Surrogate-model predictions

| formula | functional | ideal work of separation [J m⁻²] |
|---|---|---|
| ZrB12(100)/HoTl(110) junction | estimated r2SCAN+rVV10 | 2.97 |
| Im-3m Na(110) on P4/mmm Ba2Nb5O9(001) | estimated r2SCAN+rVV10 | 0.99 |